# ML estimates for possibly hypothetical materials (not simulated directly)

## film of ZrAg on AlGaAs2(001)
ML-r2SCAN results
interfacial energy σ: -0.5 J/m2

## film of PdCoO2 on N-terminated diamond(110)
ML-r2SCAN results
interfacial energy σ: 2.9 J/m2

## film of LaSn3 on InP(110)
ML-r2SCAN results
interfacial energy σ: 0.1 J/m2

## ZrGe2 on GaP(001)
ML-r2SCAN results
interfacial energy σ: 0.2 J/m2

## film of AuIn2 on AlSb(001)
ML-r2SCAN results
interfacial energy σ: 0.5 J/m2

## film of TiCu2Al on Si(110), with S segregation
ML-r2SCAN results
interfacial energy σ: 0.6 J/m2

## film of Rh2P on Ge(111)
ML-r2SCAN results
interfacial energy σ: 0.6 J/m2

## film of TiAl on H-terminated diamond(100)
ML-r2SCAN results
interfacial energy σ: 2.0 J/m2